# Output of a DFT surrogate for real and hypothetical materials (not first-principles results)

Sn4MnSb2 (space group C2/m, No. 12) by ML-r2SCAN+rVV10 => imaginary part of the interband dielectric function at 3 eV 18.1
cerium monosilicide (space group Pnma, No. 62) by ML-DFT-r2SCAN => imaginary part of the interband dielectric function at 3 eV 14.1
ScI2Cu4 (space group P-6m2, No. 187) by ML-DFT-r2SCAN => imaginary part of the interband dielectric function at 3 eV 8.2
Au2CuTi (space group Fmmm, No. 69) by ML-DFT-r2SCAN => imaginary part of the interband dielectric function at 3 eV 13.7
Zn7CuPt2 (space group P3m1, No. 156) by ML-DFT-r2SCAN => imaginary part of the interband dielectric function at 3 eV 7.70
SnAg6Mg2 (space group C2/m, No. 12) by ML-DFT-r2SCAN => imaginary part of the interband dielectric function at 3 eV 8.0
Sr8C2N3 (space group C2/m, No. 12) by ML-DFT-r2SCAN => imaginary part of the interband dielectric function at 3 eV 3.79
Ru8AlMn8Ca7 (space group Immm, No. 71) by ML-DFT-r2SCAN => imaginary part of the interband dielectric function at 3 eV 12.6